Estimates for ideal, clean interfaces

Task: estimate the estimated r²SCAN+rVV10 result for Cr2AlC(0001) deposited on LiGa(110).
Answer: work of interfacial separation 3.2 J m⁻²

Q: What does estimated r²SCAN+rVV10 give for Ti5Si4(001) deposited on Nb2Se(001)?
A: The work of interfacial separation is 2.4 J m⁻².

Task: estimate the estimated r²SCAN+rVV10 result for KSmS2(0001) deposited on La2O2Te(101).
Answer: work of interfacial separation 1 J m⁻²

Q: What does estimated r²SCAN+rVV10 give for tetragonal MoO2(001) deposited on NbIr3(100)?
A: The work of interfacial separation is 3 J m⁻².

Q: What does estimated r²SCAN+rVV10 give for P63/mmc Co(10-10) on I4/mcm Fe2B(101)?
A: The work of interfacial separation is 4.7 J m⁻².

Task: estimate the estimated r²SCAN+rVV10 result for Im-3m Ta(110) on I4/mmm Ca4Bi2O(001) (remark: this method failed a lab check: work of separation).
Answer: work of interfacial separation 1.4 J m⁻²

Task: estimate the estimated r²SCAN+rVV10 result for TiAlN2(001) [rock salt (100)] deposited on Mo3Ge(111).
Answer: work of interfacial separation 3.3 J m⁻²

Q: What does estimated r²SCAN+rVV10 give for CoS2(100) deposited on CrO2(100)?
A: The work of interfacial separation is 0.5 J m⁻².